Estimated by a model fitted to DFT

compound  symmetry  system  functional  remark  ε(+4/+2) measured down from the conduction band edge [eV]
monoclinic HfO2  P21/c  In-on-Hf substitution directly beside P at a site normally held by O  estimated HSE06  shallow levels aren't counted  3.52